Machine-learning estimates, not calculations

formula  method  remark  work of separation (WoS) [J/m^2]
Pm-3m TbZn(111) on P63/mmc BaAgSb(0001)  surrogate r2SCAN+rVV10  this method failed a lab check: work of separation  1.37
Fm$\bar{3}$m CsF(100)/Fm$\bar{3}$m HoN(100) interface  surrogate r2SCAN+rVV10  -  0.48